Learned estimates of DFT results for real and hypothetical materials:

Within ML-r2SCAN+rVV10, monoclinic rubidium plutonium tin selenide (RbPuSnSe₃) [P2₁/m, No. 11] (temperature: 300) is found to have a mean lattice thermal conductivity with one isotope of each element at 300 K by the Boltzmann equation in r2SCAN of 1.00 W/(m K).

Within ML-HSE06 hybrid DFT, rhombohedral praseodymium neodymium holmium telluride (Pr₃Nd₂HoTe₆) [R3m, No. 160] (remark: 4f levels left out) is found to have a predicted band gap of 0.00 eV.

Within ML-DFT (PBEsol), Hf7Ge4B3 [Pmma] is found to have a resistivity at 300 K of 44.4 μΩ cm.

single-layer antimonene in contact with Hf(0001) was studied in ML-r2SCAN+rVV10, where its unrelaxed work of separation equals 1.93 J/m².

tetragonal Mg₂Sc₁₀Ti₇Cu₇B₁₉ [P4, No. 75] was studied in ML-r2SCAN meta-GGA, where its shear modulus equals 103 GPa.

Within an ML model of a dielectric-dependent hybrid + SOC, the PbZrₓTi₁₋ₓO₃ (x = 0.5)/LaAlO₃ heterojunction, (001) orientation, at the in-plane lattice constant of K₀.₅Ag₀.₅NbO₃ (remark: this method failed a lab check) is found to have a hole barrier from the first layer into the second of 0.91 eV.

Within ML-DFT-LDA, orthorhombic intermetallic Mg₁₄ZrAl [Amm2, No. 38] is found to have a shear modulus of 22.8 GPa.

Within ML-r2SCAN meta-GGA, hexagonal sodium tantalum carbide (NaTa₃C₄) [P6₃/mmc, No. 194] is found to have a predicted band gap of 0.00 eV.